Values estimated by a neural network for materials that may not exist (not simulated directly)

C₁₀H₁₄MnCl₁₂ (space group C2/c) by ML-r2SCAN+U+rVV10 shifted to the HSE06 gap -> refractive index at 589 nm 1.71
BaO₁₁P₂V₂ (space group R3̄c) by ML-r2SCAN shifted to the HSE06 gap -> refractive index at 589 nm 2.06